Values estimated by a neural network (not simulated directly)

| Formula | Method | Remark | Result |
|---|---|---|---|
| In0.3125Al0.6875As0.25P0.75–InP0.9375As0.0625 heterointerface, (001) orientation, at the in-plane lattice constant of AlAs0.625P0.375 | ML-HSE06 + spin-orbit coupling | this method failed a lab check | valence band offset of In0.3125Al0.6875As0.25P0.75 with respect to InAs0.0625P0.9375 -0.44 eV |
| Hg0.125Cd0.875Se0.125Te0.875–Mg0.75Zn0.25Te heterointerface, (110) orientation, at the in-plane lattice constant of MgTe | ML-HSE06 + spin-orbit coupling | this method failed a lab check | valence band offset of Hg0.125Cd0.875Se0.125Te0.875 with respect to Zn0.25Mg0.75Te 0.55 eV |
| Mg0.1875Cd0.8125Se–In0.9375Ga0.0625As0.8125Sb0.1875 heterointerface, (001) orientation, at the in-plane lattice constant of InP | ML-HSE06 + spin-orbit coupling | this method failed a lab check | valence band offset of Cd0.8125Mg0.1875Se with respect to In0.9375Ga0.0625As0.8125Sb0.1875 -1.26 eV |
| Al0.6875Ga0.3125As0.3125Sb0.6875/Al0.5Ga0.5Sb on In0.25Al0.75Sb(001) | ML-HSE06 + spin-orbit coupling | this method failed a lab check | valence band offset of Al0.6875Ga0.3125As0.3125Sb0.6875 with respect to Al0.5Ga0.5Sb -0.10 eV |
| In0.125Ga0.875As/Al0.6875Ga0.3125As0.5625P0.4375 on GaAs(001) | ML-HSE06 + spin-orbit coupling | this method failed a lab check | valence band offset of In0.125Ga0.875As with respect to Al0.6875Ga0.3125As0.5625P0.4375 0.60 eV |
| Ga0.6875In0.3125P–GaSb0.625As0.375 heterointerface, (001) orientation, at the in-plane lattice constant of Si0.1875Ge0.8125 | ML-HSE06 + spin-orbit coupling | this method failed a lab check | valence band offset of In0.3125Ga0.6875P with respect to GaAs0.375Sb0.625 -1.19 eV |
| Ga0.75In0.25Sb–InP0.4375As0.5625 heterointerface, (001) orientation, at the in-plane lattice constant of InP | ML-HSE06 + spin-orbit coupling | this method failed a lab check | valence band offset of In0.25Ga0.75Sb with respect to InAs0.5625P0.4375 1.04 eV |
| Cd0.125Zn0.875Se–In0.1875Al0.75Ga0.0625P heterointerface, (001) orientation, at the in-plane lattice constant of GaAs | ML-HSE06 + spin-orbit coupling | this method failed a lab check | valence band offset of Zn0.875Cd0.125Se with respect to In0.1875Al0.75Ga0.0625P -0.10 eV |
| ZnTe0.0625S0.9375–ZnSe0.4375S0.5625 heterointerface, (001) orientation, at the in-plane lattice constant of GaP | ML-HSE06 + spin-orbit coupling | this method failed a lab check | valence band offset of ZnS0.9375Te0.0625 with respect to ZnS0.5625Se0.4375 -0.02 eV |
| In0.5625Ga0.4375As/InAs0.625P0.375 on InP(001) | ML-HSE06 + spin-orbit coupling | this method failed a lab check | valence band offset of In0.5625Ga0.4375As with respect to InAs0.625P0.375 0.06 eV |
| Hg0.25Cd0.75Se0.375Te0.625–Hg0.375Cd0.625S0.25Te0.75 heterointerface, (110) orientation, at the in-plane lattice constant of CdTe | ML-HSE06 + spin-orbit coupling | this method failed a lab check | valence band offset of Hg0.25Cd0.75Se0.375Te0.625 with respect to Hg0.375Cd0.625S0.25Te0.75 -0.09 eV |
| Si0.6875Ge0.3125/Si0.96875Sn0.03125 on Si(110) | ML-HSE06 + spin-orbit coupling | this method failed a lab check | valence band offset of Si0.6875Ge0.3125 with respect to Si0.96875Sn0.03125 0.20 eV |